# Values estimated by a neural network for possibly hypothetical materials (not calculations)

Q: What does ML-r²SCAN+rVV10 give for NNb2Te2 [R-3m]?
A: The vibrational free energy at 600 K is -132 meV atom⁻¹.

Task: estimate the ML-r²SCAN+rVV10 result for C12H12N6O2 [P21/c].
Answer: vibrational free energy at 600 K 141 meV atom⁻¹

Q: What does ML-r²SCAN+rVV10 give for SSe3W2 [P3m1]?
A: The vibrational free energy at 600 K is -119 meV atom⁻¹.

Task: estimate the ML-DFT-r2SCAN result for H4KRbZn [Cmcm].
Answer: vibrational free energy at 600 K -34 meV atom⁻¹